Estimates for ideal, clean interfaces

{"formula": "VIr3(111) (Pm-3m)/Ti2GaC(0001) (P63/mmc) junction", "xc": "ML-estimated r2SCAN+rVV10", "interfacial work of separation [J/m^2]": 5.75}